Estimates from a network trained on simulations for known or invented materials

When Ge–Sb–Te glass (16 at.% Ge, 14 at.% Sb and 70 at.% Te) is calculated with ML-r²SCAN+D3 (remark: a learned potential made the glass), the formation energy per atom (ΔE<sub>f</sub>) is 0.0 eV per atom.
When GeTe glass (atomic ratio Ge:Te = 25:75) is calculated with ML-r²SCAN+D3 (remark: a learned potential made the glass), the formation energy per atom (ΔE<sub>f</sub>) is 0.1 eV per atom.
When Ga–Ge–Si–Te–Se glass (7 at.% Ga, 21 at.% Ge, 15 at.% Si, 12 at.% Te and 45 at.% Se) is calculated with ML-r²SCAN+D3 (remark: a learned potential made the glass), the formation energy per atom (ΔE<sub>f</sub>) is -0.2 eV per atom.
We ran ML-r²SCAN on amorphous Al47As39La14 oxide (remark: a learned potential made the glass) and found that its formation energy per atom (ΔE<sub>f</sub>) is -2.8 eV per atom.
We ran ML-r²SCAN+D3 on Si–As–Sb–Se glass (15 at.% Si, 20 at.% As, 10 at.% Sb and 55 at.% Se) (remark: a learned potential made the glass) and found that its formation energy per atom (ΔE<sub>f</sub>) is -0.2 eV per atom.
When Ge–Si–Sb–Te glass (7 at.% Ge, 9 at.% Si, 6 at.% Sb and 78 at.% Te) is calculated with ML-r²SCAN+D3 (remark: a learned potential made the glass), the formation energy per atom (ΔE<sub>f</sub>) is 0.1 eV per atom.
We ran ML-r²SCAN+D3 on Ga–Si–As–Te glass (10 at.% Ga, 18 at.% Si, 17 at.% As and 55 at.% Te) (remark: a learned potential made the glass) and found that its formation energy per atom (ΔE<sub>f</sub>) is 0.0 eV per atom.
When SiTiAlYO<sub>x</sub> glass (Si:Ti:Al:Y = 37:37:16:10) is calculated with ML-r²SCAN (remark: a learned potential made the glass), the formation energy per atom (ΔE<sub>f</sub>) is -3.1 eV per atom.
We ran ML-r²SCAN+D3 on amorphous Sb18As24Si7S25Se26 (remark: a learned potential made the glass) and found that its formation energy per atom (ΔE<sub>f</sub>) is -0.2 eV per atom.
When amorphous Mg37Si30Al18Sc15 oxide is calculated with ML-r²SCAN (remark: a learned potential made the glass), the formation energy per atom (ΔE<sub>f</sub>) is -3.1 eV per atom.
We ran ML-r²SCAN+D3 on Sn–Ge–Se–S glass (22 at.% Sn, 16 at.% Ge, 26 at.% Se and 36 at.% S) (remark: a learned potential made the glass) and found that its formation energy per atom (ΔE<sub>f</sub>) is -0.3 eV per atom.
When Al-Si-Sc-Mg-O-N glass (cation ratio Al:Si:Sc:Mg = 50:29:12:9, N/(N+O) = 0.13) is calculated with ML-r²SCAN (remark: a learned potential made the glass), the formation energy per atom (ΔE<sub>f</sub>) is -2.8 eV per atom.
We ran ML-r²SCAN+D3 on Ge–Si–As glass (38 at.% Ge, 8 at.% Si and 54 at.% As) (remark: a learned potential made the glass) and found that its formation energy per atom (ΔE<sub>f</sub>) is -0.1 eV per atom.
When amorphous Ge82Al18 oxynitride with 30% N is calculated with ML-r²SCAN (remark: a learned potential made the glass), the formation energy per atom (ΔE<sub>f</sub>) is -1.8 eV per atom.
When TaLaSiO<sub>x</sub> glass (Ta:La:Si = 35:34:31) is calculated with ML-r²SCAN (remark: a learned potential made the glass), the formation energy per atom (ΔE<sub>f</sub>) is -3.2 eV per atom.
When amorphous As56La44 oxide is calculated with ML-r²SCAN (remark: a learned potential made the glass), the formation energy per atom (ΔE<sub>f</sub>) is -2.7 eV per atom.
We ran ML-r²SCAN on AlTiSiSrO<sub>x</sub> glass (Al:Ti:Si:Sr = 70:17:11:2) (remark: a learned potential made the glass) and found that its formation energy per atom (ΔE<sub>f</sub>) is -3.1 eV per atom.
When amorphous Si15Ge12Sb9Te41S23 is calculated with ML-r²SCAN+D3 (remark: a learned potential made the glass), the formation energy per atom (ΔE<sub>f</sub>) is -0.2 eV per atom.
When amorphous As41Sb12Si16Te31 is calculated with ML-r²SCAN+D3 (remark: a learned potential made the glass), the formation energy per atom (ΔE<sub>f</sub>) is 0.1 eV per atom.
We ran ML-r²SCAN on SiAlTaO<sub>x</sub> glass (Si:Al:Ta = 36:34:30) (remark: a learned potential made the glass) and found that its formation energy per atom (ΔE<sub>f</sub>) is -3.0 eV per atom.
We ran ML-r²SCAN on amorphous Si66Ta27Sr7 oxynitride with 32% N (remark: a learned potential made the glass) and found that its formation energy per atom (ΔE<sub>f</sub>) is -2.3 eV per atom.
When silicon zirconium oxide glass (Si<sub>0.85</sub>Zr<sub>0.15</sub>O<sub>2</sub>) is calculated with ML-r²SCAN (remark: a learned potential made the glass), the formation energy per atom (ΔE<sub>f</sub>) is -3.0 eV per atom.
When amorphous Ge13Ga9As7Se37Te34 is calculated with ML-r²SCAN+D3 (remark: a learned potential made the glass), the formation energy per atom (ΔE<sub>f</sub>) is -0.1 eV per atom.
When amorphous Si67Sc13Ta12Zr8 oxynitride with 37% N is calculated with ML-r²SCAN (remark: a learned potential made the glass), the formation energy per atom (ΔE<sub>f</sub>) is -2.3 eV per atom.